Estimated by a model fitted to DFT

1. 4H-SiC [P63mc], Pd on Si's site next to interstitial N: surrogate HSE06 (remark: shallow levels aren't counted) (+/0) defect level above the top of the valence band 0.79 eV
2. monoclinic HfO2 [P21/c], vacancy of Hf next to interstitial O: ML-estimated HSE06 (remark: shallow levels aren't counted) (4-/6-) defect level above the top of the valence band 3.42 eV
3. α-aluminum(III) oxide [R-3c], C–Sr defect pair (CO–SrAl): surrogate HSE06 (remark: shallow levels aren't counted) (5+/3+) defect level above the top of the valence band 1.87 eV
4. hafnium zirconate [Pc], Ba–Mn defect pair (BaZr–MnHf), alloy in an ordered configuration: surrogate HSE06 (remark: shallow levels aren't counted) (2+/+) defect level above the top of the valence band 0.53 eV